Surrogate-model predictions

ML-estimated r2SCAN+rVV10 predicts that a film of RuAl(110) on YPO$_4$(100) (remark: this method failed a lab check: a work of adhesion's change between two substrates) has a W$_{sep}$ of 0.81 J/m². ML-estimated r2SCAN+rVV10 gives Pmmn Cu3Sn(100) on P-3m1 CaMg2Sb2(0001) (remark: this method failed a lab check: work of separation) a W$_{sep}$ of 0.95 J/m². ML-estimated r2SCAN+rVV10 gives the cubic CoAl(110)/cubic Cu$_3$NbSe$_4$(110) interface (remark: this method failed a lab check: work of separation) a W$_{sep}$ of 1.38 J/m². ML-estimated r2SCAN+rVV10 gives the orthorhombic Zr$_3$AlN(001)/hexagonal Ru$_2$B$_3$(10$\bar{1}$1) interface a W$_{sep}$ of 4.3 J/m². ML-estimated r2SCAN+rVV10 gives the cubic AlAs(111)A/cubic ZnSe(111)B interface a W$_{sep}$ of 1.97 J/m². ML-estimated r2SCAN+rVV10 gives I-42m Zr3GeO8(001) on P4/mmm K2PdCl4(001) a W$_{sep}$ of 0.25 J/m². ML-estimated r2SCAN+rVV10 gives the hexagonal Mo$_2$GaC(10$\bar{1}$2)/hexagonal TaS$_2$(0001) interface a W$_{sep}$ of 1.67 J/m². ML-estimated r2SCAN+rVV10 predicts that P63/mmc Hf2S(10-12) on Fm-3m NiSi2(111) has a W$_{sep}$ of 3.29 J/m². ML-estimated r2SCAN+rVV10 gives the cubic SrHg(100)/cubic Ta$_3$Al$_2$C(110) interface a W$_{sep}$ of 2.34 J/m². ML-estimated r2SCAN+rVV10 gives F-43m AlAs(110) on F-43m BP(110) a W$_{sep}$ of 1.45 J/m². ML-estimated r2SCAN+rVV10 gives Fm-3m VH2(110) on P4/nmm BaZrN2(001) (remark: this method failed a lab check: work of separation) a W$_{sep}$ of 1.92 J/m². ML-estimated r2SCAN+rVV10 gives Im-3m Ta(110) on Pm-3m YAg(110) a W$_{sep}$ of 2.96 J/m². ML-estimated r2SCAN+rVV10 gives the orthorhombic HfSi(001)/cubic BaTe(100) interface (remark: this method failed a lab check: work of separation) a W$_{sep}$ of 0.76 J/m². ML-estimated r2SCAN+rVV10 gives the tetragonal Ta$_3$B$_2$(110)/hexagonal Ru$_2$B$_3$(10$\bar{1}$0) interface a W$_{sep}$ of 5.59 J/m². ML-estimated r2SCAN+rVV10 gives the C15 YRh$_2$(110)/orthorhombic Ni$_3$B(010) interface a W$_{sep}$ of 4.11 J/m². ML-estimated r2SCAN+rVV10 predicts that a film of Zr(0001) on brookite-type TiO$_2$(001) (remark: this method failed a lab check: a work of adhesion's change between two substrates) has a W$_{sep}$ of 2.8 J/m². ML-estimated r2SCAN+rVV10 gives a film of Cr(110) on TiC(110) (remark: this method has passed no lab check, and failed one on pairs that react) a W$_{sep}$ of 4.75 J/m². ML-estimated r2SCAN+rVV10 predicts that the cubic LaPb$_3$(111)/hexagonal Hf$_2$S(0001) interface has a W$_{sep}$ of 2.8 J/m². ML-estimated r2SCAN+rVV10 predicts that the L10 MnPt(110)/hexagonal Na$_3$Sb(0001) interface (remark: this method failed a lab check: work of separation) has a W$_{sep}$ of 1.06 J/m². ML-estimated r2SCAN+rVV10 predicts that the orthorhombic ZrSi(001)/hexagonal CuS(0001) interface has a W$_{sep}$ of 2.21 J/m². ML-estimated r2SCAN+rVV10 gives Pm-3m ErMg(111) on I4/mcm CoSn2(110) a W$_{sep}$ of 3.17 J/m². ML-estimated r2SCAN+rVV10 gives the B2 ErMg(110)/cubic MgAg(110) interface a W$_{sep}$ of 2.01 J/m². ML-estimated r2SCAN+rVV10 gives the tetragonal AgGaSe$_2$(101)/hexagonal YCuO$_2$(11$\bar{2}$2) interface a W$_{sep}$ of 1.38 J/m². ML-estimated r2SCAN+rVV10 gives the hexagonal TiB$_2$(10$\bar{1}$1)/cubic Cs$_2$GeF$_6$(111) interface (remark: this method failed a lab check: work of separation) a W$_{sep}$ of 0.62 J/m². ML-estimated r2SCAN+rVV10 gives the tetragonal MoSi$_2$(101)/cubic Fe(110) interface a W$_{sep}$ of 4.18 J/m². ML-estimated r2SCAN+rVV10 predicts that Ca(001) on HfO2(111) (baddeleyite structure) (remark: this method failed a lab check: a work of adhesion's change between two substrates) has a W$_{sep}$ of 1.17 J/m². ML-estimated r2SCAN+rVV10 predicts that the orthorhombic FeAl$_3$Si$_2$(110)/hexagonal ScB$_2$(10$\bar{1}$1) interface has a W$_{sep}$ of 3.07 J/m². ML-estimated r2SCAN+rVV10 predicts that a film of TiAl(101) on Li$_2$CO$_3$(001) (remark: this method failed a lab check: a work of adhesion's change between two substrates) has a W$_{sep}$ of 0.67 J/m². ML-estimated r2SCAN+rVV10 predicts that Fm-3m Th(110) on P63/mmc Tm(10-11) has a W$_{sep}$ of 2.2 J/m². ML-estimated r2SCAN+rVV10 predicts that the MAX-phase Ti$_2$AlN(0001)/L12 ScRh$_3$(111) interface has a W$_{sep}$ of 5.08 J/m². ML-estimated r2SCAN+rVV10 predicts that Fm-3m LiCl(100) on R-3m NiCl2(0001) has a W$_{sep}$ of 0.22 J/m². ML-estimated r2SCAN+rVV10 gives a film of Sb(0001) on corundum-type Ga$_2$O$_3$(11$\bar{2}$0) (remark: this method failed a lab check: a work of adhesion's change between two substrates) a W$_{sep}$ of 0.45 J/m².